Surrogate-model predictions

{"compound": "film of Sb(0001) on HfO2(001) (baddeleyite type)", "method": "surrogate r2SCAN+rVV10", "remark": "this method failed a lab check: a work of adhesion's change between two substrates", "work of separation [J/m²]": 0.5}